compound; symmetry; system; functional; ionization energy [eV]
MgCd2Te3; Imm2; (010) face; ML-r²SCAN; 5.81
CaGdLuO4; Pbcn; (110) face; ML-r2SCAN+rVV10; 4.73